Estimated by a model fitted to DFT

When R32 Ni3Se2(10-11) on C2/c CaGa4O7(100) is calculated with surrogate r2SCAN+rVV10 (remark: this method failed a lab check: work of separation), the ideal work of separation is 0.9 J/m².
When a cubic HfMo2(100)/cubic HoS(100) junction is calculated with surrogate r2SCAN+rVV10, the ideal work of separation is 2.5 J/m².
When an orthorhombic Sc2S3(001)/TiO2(101) [I41/amd] junction is calculated with surrogate r2SCAN+rVV10, the ideal work of separation is 1.1 J/m².
We ran surrogate r2SCAN+rVV10 on P63/mmc InSe(0001) on R-3m Ba3P2O8(0001) and found that its ideal work of separation is 0.2 J/m².